Machine-learning estimates, not calculations

4H-SiC in P63mc, Si on C's site next to Sn on Si's site; surrogate DFT-HSE06; pair binding energy (Si(C)⁰ + Sn(Si)⁰ → (Si(C)-Sn(Si))⁰, positive means attraction) -0.14 eV
theta-Al2O3, aluminum-site molybdenum next to aluminum-site tantalum; ML-estimated DFT-HSE06; pair binding energy (Mo(Al)⁻¹ + Ta(Al)⁰ → (Mo(Al)-Ta(Al))⁻¹, positive means attraction) 1.15 eV